Machine-learning estimates, not calculations

Task: estimate the ML-predicted HSE06 result for a complex of Sc in place of one Al atom and Ta substituting for Al in wurtzite AlN (P63mc).
Answer: binding energy (positive if they attract) (Fermi level at the conduction band's bottom) 0.64 eV

Q: What does estimated HSE06 give for one Cu atom in an interstitial position with a single Li atom replacing Hf as its nearest neighbour in monoclinic HfO2?
A: The pair binding energy (Li_Hf(-1) + Cu_i(+2) → Li_Hf–Cu_i(+1)) is 1.82 eV.

Task: estimate the ML-predicted HSE06 result for a nearest-neighbor pair of a Si_Ga substitution and a Ca_Ga substitution in β-Ga2O3 (C2/m).
Answer: E_B (neutral) 3.98 eV

Task: estimate the ML-HSE06 result for a tin atom occupying a calcium site beside niobium in place of one calcium atom in cubic CaF2.
Answer: fixed-charge binding energy for Nb_Ca(0) + Sn_Ca(0) → Nb_Ca–Sn_Ca(0) 0.68 eV

Q: What does ML-predicted HSE06 give for As replacing a Ga atom next to substitutional La on the Ga sublattice in wurtzite GaN (P63mc)?
A: The binding energy of the pair in charge state 0 is 0.47 eV.

Task: estimate the ML-estimated HSE06 result for a single C vacancy paired with substitutional Ge on the C site at nearest-neighbour distance in zinc-blende SiC.
Answer: charge-conserving binding energy for Ge_C(0) + v_C(0) → Ge_C–v_C(0) 1.23 eV

Task: estimate the ML-estimated HSE06 result for substitutional Li on the Zr site and In occupying one Zr site on neighbouring sites in monoclinic ZrO2 (P21/c).
Answer: binding energy for all-neutral constituents 1.03 eV

Task: estimate the ML-HSE06 result for the Sn_Si-V_O complex in alpha-quartz SiO2 (P3221).
Answer: binding energy of the complex formed via Sn_Si(-1) + v_O(0) → Sn_Si–v_O(-1) 1.89 eV

Task: estimate the ML-estimated HSE06 result for interstitial Cl next to interstitial F in diamond cubic Si (Fd-3m).
Answer: binding energy (positive if they attract) (between neutral defects) 1.94 eV

Q: What does ML-HSE06 give for a single Zr atom replacing Al paired with Sn at a site normally held by Al at nearest-neighbour distance in sapphire (Al2O3)?
A: The binding energy of the neutral pair is 2.07 eV.